1. BeSc2Se4 in Fd-3m, (110) surface: ML-r²SCAN+rVV10 offset of occupied surface levels above the VB edge 0.356 eV
2. (011) TlHSi₂O₅ surface in Pnma: ML-r²SCAN offset of occupied surface levels above the VB edge 0.57 eV
3. (10-14) magnesium cyanamide surface in R-3m: ML-r²SCAN offset of occupied surface levels above the VB edge 0.300 eV
4. SrAl2ThO6 in I-42m, (110) surface: ML-r²SCAN offset of occupied surface levels above the VB edge 0.319 eV
5. (101) Th₂CaO₄ surface in I4₁/a: ML-r²SCAN offset of occupied surface levels above the VB edge 0.195 eV
6. (101) La₂SrTe₄ surface in I-42d: ML-r²SCAN offset of occupied surface levels above the VB edge 0.286 eV
7. (11-20) BaTa₂O₁₁P₂ surface in R-3c: ML-r²SCAN offset of occupied surface levels above the VB edge 0.60 eV
8. (001) aluminium niobate surface in C2/m: ML-r²SCAN offset of occupied surface levels above the VB edge 0.360 eV
9. (100) MoLa₂O₆ surface in I-42m: ML-r²SCAN offset of occupied surface levels above the VB edge 0.223 eV
10. (40-1) VTiO₄ surface in C2/m: ML-r²SCAN+U offset of occupied surface levels above the VB edge 0.285 eV
11. SrCuScSeS2 in P1, (010) surface: ML-r²SCAN offset of occupied surface levels above the VB edge 0.308 eV
12. (01-12) Al₂CaSb₂O₇ surface in R32: ML-r²SCAN offset of occupied surface levels above the VB edge 0.464 eV
13. (101) AuSr₂O₃F surface in P4/nmm: ML-r²SCAN+U offset of occupied surface levels above the VB edge 0.229 eV
14. (30-32) Bi₂TeO₆ surface in P321: ML-r²SCAN offset of occupied surface levels above the VB edge 0.280 eV
15. (30-2) Ga₂Ba₂Sc₁₀O₁₉H₂ surface in C2: ML-r²SCAN offset of occupied surface levels above the VB edge 0.421 eV
16. (10-10) AlInAg₂O₄ surface in P-3m1: ML-r²SCAN offset of occupied surface levels above the VB edge 0.252 eV
17. (001) AlSeO₃F surface in P2₁/m: ML-r²SCAN offset of occupied surface levels above the VB edge 0.85 eV
18. (100) mercuric sulfate surface in Pnma: ML-r²SCAN+U offset of occupied surface levels above the VB edge 0.330 eV
19. (100) Ba₃S₄ surface in Fdd2: ML-r²SCAN+rVV10 offset of occupied surface levels above the VB edge 0.283 eV
20. ZrTeO4 in P2/c, (001) surface: ML-r²SCAN+U offset of occupied surface levels above the VB edge 0.236 eV
21. (10-2) InScSr₂S₅ surface in P1: ML-r²SCAN offset of occupied surface levels above the VB edge 0.354 eV
22. (001) Al₂GeO₅ surface in P-1: ML-r²SCAN offset of occupied surface levels above the VB edge 0.515 eV
23. BaIn4Se7 in Pc, (010) surface: ML-r²SCAN+rVV10 offset of occupied surface levels above the VB edge 0.262 eV
24. (101) Cd₄ZnCa₃O₈ surface in I-42d: ML-r²SCAN+rVV10 offset of occupied surface levels above the VB edge 0.195 eV